Estimated by a model fitted to DFT

- monoclinic HfO2 (P21/c), Ba at a site normally held by Hf adjacent to the Ag_Hf substitutional defect: ML-estimated HSE06 charge-neutral pair binding energy 1.52 eV